ML-r2SCAN+rVV10 gives AgCd₄P₁₁ (F4̄3m) (temperature: 300) an isotopically pure average lattice thermal conductivity at 300 K (r2SCAN, BTE) of 1.31 W/(m·K). ML-r2SCAN+rVV10 predicts that CdS2 (Pa-3) (at 300 K) has a κ_L (isotopically pure) of 3.14 W/(m·K). ML-r2SCAN meta-GGA predicts that nickel stannate (NiSnO₃) (R3̄) (300 K) has a κ_L (isotopically pure) of 15.0 W/(m·K). ML-r2SCAN meta-GGA gives K₃Mg₄GaH₁₄ (Pmmn) (temperature: 300) an isotopically pure average lattice thermal conductivity at 300 K (r2SCAN, BTE) of 3.5 W/(m·K). ML-r2SCAN meta-GGA gives La₃GaCrS₇ (P6₃) (300 K) a κ_L (isotopically pure) of 1.27 W/(m·K). ML-r2SCAN meta-GGA predicts that Cu₂Mg₂O₃ (I4₁/amd) (300 K) has a κ_L (isotopically pure) of 13.4 W/(m·K). ML-r2SCAN+rVV10 gives Ba3Ac2Tl8Sn3Se16 (P-421c) (at 300 K) a κ_L (isotopically pure) of 0.320 W/(m·K). ML-r2SCAN+rVV10 gives Ge₂SiS₆ (Ibam) an isotopically pure average lattice thermal conductivity at 300 K (r2SCAN, BTE) of 3.5 W/(m·K). ML-r2SCAN meta-GGA predicts that NaScS2 (R-3m) (at 300 K) has a κ_L (isotopically pure) of 5.8 W/(m·K). ML-r2SCAN+rVV10 predicts that NiIn₂Se₄ (I4̄) has an isotopically pure average lattice thermal conductivity at 300 K (r2SCAN, BTE) of 3.6 W/(m·K). ML-r2SCAN+U gives PbCrNa₂O₅ (P2₁/c) (300 K) a κ_L (isotopically pure) of 0.87 W/(m·K). ML-r2SCAN meta-GGA predicts that La₆CeBe₆Pb₂O₂₁ (P3m1) has an isotopically pure average lattice thermal conductivity at 300 K (r2SCAN, BTE) of 2.21 W/(m·K). ML-r2SCAN meta-GGA gives Sr₂NiTeO₆ (P1̄) (300 K) a κ_L (isotopically pure) of 1.83 W/(m·K). ML-r2SCAN+rVV10 predicts that KTlIn2Se4 (I422) (at 300 K) has a κ_L (isotopically pure) of 0.75 W/(m·K). ML-r2SCAN meta-GGA gives Sc₆IrRuO₁₄ (C222₁) (300 K) a κ_L (isotopically pure) of 3.7 W/(m·K). ML-r2SCAN meta-GGA gives CdCu₄O₅ (I4̄m2) an isotopically pure average lattice thermal conductivity at 300 K (r2SCAN, BTE) of 10.9 W/(m·K). ML-r2SCAN meta-GGA gives CuGaSi₂P₄ (Pc) an isotopically pure average lattice thermal conductivity at 300 K (r2SCAN, BTE) of 28.0 W/(m·K). ML-r2SCAN meta-GGA predicts that NbV₂O₆ (Cc) (300 K) has a κ_L (isotopically pure) of 7.2 W/(m·K). ML-r2SCAN meta-GGA predicts that HfZrAs₂O₉ (C2/m) (300 K) has a κ_L (isotopically pure) of 4.2 W/(m·K). ML-r2SCAN+rVV10 gives Ta₄Co₅As₅ (I4̄) (300 K) a κ_L (isotopically pure) of 14.3 W/(m·K). ML-r2SCAN meta-GGA predicts that copper selenate (CuSeO₄) (C2/c) (300 K) has a κ_L (isotopically pure) of 4.5 W/(m·K). ML-r2SCAN meta-GGA predicts that LiCaGaSiSeS₄ (R3) (300 K) has a κ_L (isotopically pure) of 1.41 W/(m·K). ML-r2SCAN meta-GGA predicts that Y₂ThSi₁₂O₄ (R3̄m) (temperature: 300) has an isotopically pure average lattice thermal conductivity at 300 K (r2SCAN, BTE) of 18.9 W/(m·K). ML-r2SCAN meta-GGA gives Mg₃GeO₅ (P2₁/m) (300 K) a κ_L (isotopically pure) of 7.5 W/(m·K). ML-r2SCAN meta-GGA gives itsiite (Ba₂CaSi₄B₂O₁₄) (300 K) a κ_L (isotopically pure) of 1.95 W/(m·K). ML-r2SCAN meta-GGA gives ordered Ba₀.₂₅Ca₀.₇₅ZrO₃ (P4/mmm) (300 K) a κ_L (isotopically pure) of 2.71 W/(m·K). ML-r2SCAN meta-GGA predicts that Li₅Al(PO₄)₂F₂ (P3̄) (300 K) has a κ_L (isotopically pure) of 5.8 W/(m·K). ML-r2SCAN+rVV10 gives CaDy₂Se₄ (I2₁3) (temperature: 300) an isotopically pure average lattice thermal conductivity at 300 K (r2SCAN, BTE) of 1.41 W/(m·K). ML-r2SCAN meta-GGA predicts that Ca₂Mg₂NbVN₂O₆ (Cc) (300 K) has a κ_L (isotopically pure) of 3.4 W/(m·K). ML-r2SCAN meta-GGA predicts that CsAl₃Sb₂Te₂ (P4₂/mmc) (300 K) has a κ_L (isotopically pure) of 2.56 W/(m·K). ML-r2SCAN meta-GGA gives Mg₆Bi₃As (P3̄m1) (300 K) a κ_L (isotopically pure) of 0.83 W/(m·K). ML-r2SCAN meta-GGA predicts that ordered MgSe₀.₈Te₀.₂ (Cmc2₁) (temperature: 300) has an isotopically pure average lattice thermal conductivity at 300 K (r2SCAN, BTE) of 9.0 W/(m·K).